Output of a DFT surrogate for known or invented materials (not first-principles results).

[ML-HSE06 hybrid DFT] RbAgS [Cmcm], (010) surface, from the bulk band edges: EA = 1.4 eV
[ML-HSE06 hybrid DFT] MgSiAsP(110) surface [I2₁2₁2₁], from the bulk band edges: EA = 3.8 eV
[ML-r²SCAN+rVV10] Cd₄CaTe₅(011̄5) surface [R3m], from the bulk band edges: EA = 4.1 eV
[ML-r2SCAN meta-GGA] Ga₂Cu₂SeO₃(111̄) surface [C2], from the bulk band edges: EA = 4.8 eV
[ML-HSE06 hybrid DFT] Ba3TiV4O13 [R-3], (10-11) surface, from the bulk band edges: EA = 2.9 eV
[ML-HSE06 hybrid DFT] Ag3AuO2 [R-3m], (11-20) surface, from the bulk band edges: EA = 4.0 eV
[ML-HSE06 hybrid DFT] Zn₃CaO₄(110) surface [P4̄3m], from the bulk band edges: EA = 3.2 eV
[ML-HSE06 hybrid DFT] IrTiLiSi(110) surface [F4̄3m], from the bulk band edges: EA = 2.4 eV
[ML-HSE06 hybrid DFT] PaCsAs₂(0001) surface [P3̄m1], from the bulk band edges: EA = 0.4 eV
[ML-r²SCAN+rVV10] HfAg₂S₃(100) surface [C2/m], from the bulk band edges: EA = 4.0 eV
[ML-HSE06 hybrid DFT] Pd₂BaS₃(001) surface [P4₁2₁2], from the bulk band edges: EA = 3.2 eV
[ML-HSE06 hybrid DFT] NdLiS₂(101̄1) surface [R3̄m], from the bulk band edges (remark: 4f levels left out): EA = 3.3 eV